Machine-learning estimates, not calculations

Formula & Theory & Remark & Work per unit area to separate the interface into two free surfaces [J/m²] \\
\hline
Pnma BaCu2S2(001) on F-43m CdTe(111)B & estimated r²SCAN+rVV10 & - & 0.8 \\
cubic hafnium nitride (100) on a tetragonal NaMgAs (001) substrate & estimated r²SCAN+rVV10 & this method failed a lab check: work of separation & 0.67 \\
R-3m RbHoSe2(0001) on Fm-3m MgO(100) & estimated r²SCAN+rVV10 & - & 0.18 \\
hexagonal Ti3Se4 (11-20) on a titanium disilicide (010) [Cmcm] substrate & estimated r²SCAN+rVV10 & - & 1.89 \\
F-43m NiMnSb(111) on P2/c ScNbO4(110) & estimated r²SCAN+rVV10 & this method failed a lab check: work of separation & 1.67 \\
tetragonal niobium arsenide (001) on a rhombohedral iridium trifluoride (10-11) substrate & estimated r²SCAN+rVV10 & this method failed a lab check: work of separation & 3.96 \\
trigonal tantalum hemicarbide (0001) on a hexagonal trititanium aluminide (20-21) substrate & estimated r²SCAN+rVV10 & - & 4.86 \\
R-3 ZnTiO3(0001) on Pnma SnS(100) & estimated r²SCAN+rVV10 & - & 0.61 \\
silicon carbide (110) [F-43m] on a rhombohedral BiAlO3 (11-20) substrate & estimated r²SCAN+rVV10 & - & 3.6 \\
tetragonal Ba2TiSi2O8 (100) on a rhombohedral boron (10-11) substrate & estimated r²SCAN+rVV10 & - & 1.64 \\
tetragonal Sr4P2O (101) on a cubic magnesium oxide (100) substrate & estimated r²SCAN+rVV10 & - & 0.49 \\
orthorhombic osmium diantimonide (110) on a tetragonal nickel fluoride (110) substrate & estimated r²SCAN+rVV10 & - & 0.63 \\
hexagonal SrPd5 (0001) on a cubic VRh3 (100) substrate & estimated r²SCAN+rVV10 & - & 5.01 \\
Fm-3m PtSn2(111) on Pm-3m ThTe(110) & estimated r²SCAN+rVV10 & - & 1.55 \\
orthorhombic palladium diselenide (001) on a tetragonal BaZrN2 (001) substrate & estimated r²SCAN+rVV10 & - & 0.89 \\
cubic Co2FeAl (110) on a tetragonal barium titanate (100) substrate & estimated r²SCAN+rVV10 & this method failed a lab check: work of separation & 1.64 \\
Pnma AlO2H(100) on P63mc MgTe(10-10) & estimated r²SCAN+rVV10 & - & 0.33 \\
orthorhombic yttrium fluoride (010) on a cubic KHgF3 (110) substrate & estimated r²SCAN+rVV10 & - & 1.05 \\
hexagonal zirconium (0001) on a tetragonal CZTSe (100) substrate & estimated r²SCAN+rVV10 & this method failed a lab check: work of separation & 3.05 \\
P-421c Pd4S(100) on Pnma TcP3(100) & estimated r²SCAN+rVV10 & this method failed a lab check: work of separation & 3.19 \\
cubic rubidium oxide (110) on a tetragonal barium titanate (110) substrate & estimated r²SCAN+rVV10 & - & 0.81 \\
cubic diiridium phosphide (100) on a hexagonal Ta4AlC3 (0001) substrate & estimated r²SCAN+rVV10 & - & 6.67 \\
orthorhombic barium cerate (001) on a cubic magnesium oxide (100) substrate & estimated r²SCAN+rVV10 & - & 0.81 \\
cubic neodymium monotelluride (100) on an orthorhombic FeAl6 (001) substrate & estimated r²SCAN+rVV10 & - & 1.33 \\